Provenance: each value below was estimated by a machine-learned model emulating the named method, and none was calculated or measured. Some random noise has been added.

In this work, the binding energy (isolated defects minus complex) for neutral pair from neutral constituents for Nb(Si)-Zn(i) in zinc blende Si0.5Ge0.5 (ordered alloy structure) at the ML-estimated HSE06 hybrid DFT level is 2.9 eV.
Checked the ML-estimated HSE06 hybrid DFT pair binding energy (energy cost of separating the pair) for neutral defects for the (Niᵢ–P(Si)) defect complex in Si and got 0.53 eV.
The binding energy Eb (neutral defects, positive if bound) that ML-estimated HSE06 hybrid DFT assigns to an Ag interstitial defect neighboring a substitutional As atom in diamond-cubic Ge is about 0.3 eV.
In the case of Pd on Si's site next to interstitial Co in diamond cubic Si (Fd-3m), the binding energy (positive if they attract) (between neutral defects) from ML-estimated HSE06 hybrid DFT is about 1.38 eV.
Within the ML-estimated HSE06 hybrid DFT approximation, the total binding energy (neutral cluster relative to all its separate neutral parts, positive if bound) for the B3TeV cluster in diamond cubic Si takes the value about 5.2 eV.
Our ML-estimated HSE06 hybrid DFT estimate of the vacancy-dopant cluster binding energy (amount by which the neutral cluster lies below all its isolated neutral parts) for the dopant-decorated vacancy Mg3SbV in Si is about 6.9 eV.
Modelling a Nb–Nb defect pair (Nb_Si–Nb_i) in diamond cubic elemental silicon with ML-estimated HSE06 hybrid DFT, one finds that the E_bind for neutral pair from neutral constituents (positive if bound) is 1.61 eV.
The ML-estimated HSE06 hybrid DFT prediction for the association energy (> 0 is attractive) for neutral pair from neutral constituents of Re on Si's site next to Ta on Ge's site in zinc-blende SiGe (F-43m, an ordered alloy) is 1.90 eV.
ML-estimated HSE06 hybrid DFT predicts the binding energy (positive if they attract) (between neutral defects) for Sc on Si's site next to Sr on Ge's site in zinc-blende SiGe (F-43m, an ordered alloy) to be 2.29 eV.
For a single O interstitial held at a vacant site bordered by one Zn in substitutional positions in Si-I, ML-estimated HSE06 hybrid DFT gives the neutral-interstitial binding energy as 2.3 eV.
Here the complex binding energy for neutral pair from neutral constituents (energy released on pairing) for a pair made of Ge-site Zr and Ge-site O in zinc-blende Si₀.₅Ge₀.₅ (an ordered alloy) is given by ML-estimated HSE06 hybrid DFT as 1.7 eV.
In the case of an interstitial Na atom held at a complex of one vacancy and three Zn on adjoining lattice sites in diamond-cubic Ge (Fd-3m) (remark: all defects neutral), the incremental interstitial binding energy from ML-estimated HSE06 hybrid DFT is 2.2 eV.
For the association energy (positive means attraction) for neutral defects of a pair made of a substitutional F dopant and a substitutional F dopant in α-germanium, ML-estimated HSE06 hybrid DFT yields 1.9 eV.
Density functional theory with ML-estimated HSE06 hybrid DFT puts the trap binding energy (last interstitial only, all species neutral, positive if trapped) for the complex formed when a single Hf interstitial joins a vacancy decorated with three Sn on adjacent substitutional sites in Si-I at 1.8 eV.
If you need the E_b (neutral pair from neutral constituents, positive means attraction) for B on Ge's site next to interstitial W in zinc-blende SiGe (F-43m, an ordered alloy), ML-estimated HSE06 hybrid DFT gives 1.1 eV.
Going by ML-estimated HSE06 hybrid DFT, the binding energy of the complex for neutral pair from neutral constituents (positive if bound) for a complex of a substitutional vanadium impurity at the germanium site and carbon at an interstitial site in zinc-blende Si₀.₅Ge₀.₅ (an ordered alloy) should be 3.2 eV.
